crystal  space group  functional  energy distance to the next-lowest conduction band with the same spin orientation [eV]
Ba₂PbMnBr₈  P2/m  ML-r2SCAN+U+rVV10  0.11
NaV₃O₇  Pnma  ML-r2SCAN+U  0.00
MnGa₂I₂Cl₆  C2/m  ML-r2SCAN+U+rVV10  0.31
Rb₂MgCuF₆  P1̄  ML-r2SCAN  3.37
Cu2MnSiS4  Pba2  ML-r2SCAN  0.02
NaFeGeO₄  Pnma  ML-r2SCAN  0.00
Nb3FeRh2O12  Pbca  ML-r2SCAN+U  0.00
LaUMoO₆  P3̄1c  ML-r2SCAN+U  0.01
Cs2OsI6  I4/mmm  ML-r2SCAN+rVV10  0.01
Ca₂NiS₃  Cmcm  ML-r2SCAN+rVV10  0.14
Li₅Mn₂S₄Br  I4mm  ML-r2SCAN  0.09
PbMnF₄  Cmcm  ML-r2SCAN+U  0.63
Na₈US₆  R3̄  ML-r2SCAN  0.03
NaNpCl₆  C2/m  ML-r2SCAN+rVV10  0.04
Ca₂LuRuO₆  Fm3̄m  ML-r2SCAN  0.54
K₂CrH₂F₈  P2₁/c  ML-r2SCAN+U+rVV10  0.00
K₆Np₃Se₄S₂Br₈Cl₄  C222₁  ML-r2SCAN+rVV10  0.02
SnNiO2Br  C2/m  ML-r2SCAN+U  0.76
Gd₂SiI₂  P3̄m1  ML-r2SCAN+rVV10  0.68
NpO2(BrO3)  Pna21  ML-r2SCAN  0.01
WNpS6  Pc  ML-r2SCAN  0.02
BaCaNiF₇  P2₁/c  ML-r2SCAN+U  0.00
TlSrUBr₆  P3̄1c  ML-r2SCAN+U  0.00
Cs₃K₃Co₂O₆  P31c  ML-r2SCAN+U  0.01
Ga₄CoO₈  P1̄  ML-r2SCAN+U  0.11
Cs₂ReBr₆  Fm3̄m  ML-r2SCAN+rVV10  0.10
MgNi₂(PO₄)₂  C2/c  ML-r2SCAN+U  0.01
Cs₂MnAgSe₄  Amm2  ML-r2SCAN+rVV10  0.02
ZrH₄O₇As₂Pu  P4̄m2  ML-r2SCAN+rVV10  0.02
K₂Fe₂GeSeO₄F₇  P2  ML-r2SCAN+U  0.03
Fr₂PuBr₆  I4/mmm  ML-r2SCAN+rVV10  0.06
Ca₂MnAs₂  Cmc2₁  ML-r2SCAN+rVV10  0.24